Machine-learning estimates, not calculations

## La(001) in contact with ZrSi(210) (FeB type)
surrogate r2SCAN+rVV10 results
remark: this method has passed no lab check, and failed one on pairs that react
interfacial cleavage energy: 2.27 J/m²

## P6/mmm YSi2(11-20) on Pm-3m ZrRh3(110)
surrogate r2SCAN+rVV10 results
work of separation (WoS): 4.21 J/m²

## Pm-3m Ti3AlC(111) on Pm-3n V3Ge(111)
surrogate r2SCAN+rVV10 results
work of separation (WoS): 4.56 J/m²

## hexagonal Co(0001)/NbTe4(100)
surrogate r2SCAN+rVV10 results
work of separation (WoS): 1.44 J/m²

## I-42d ZnSnP2(101) on Pnnm RuAs2(001)
surrogate r2SCAN+rVV10 results
work of separation (WoS): 1.66 J/m²

## SrNbO3(101)/Fe3O4(100)
surrogate r2SCAN+rVV10 results
work of separation (WoS): 2.89 J/m²

## BaAg2(011)/NaScO2(0001)
surrogate r2SCAN+rVV10 results
remark: this method failed a lab check: work of separation
work of separation (WoS): 1.01 J/m²

## Nb3Si2(110)/ScGe(010)
surrogate r2SCAN+rVV10 results
work of separation (WoS): 2.74 J/m²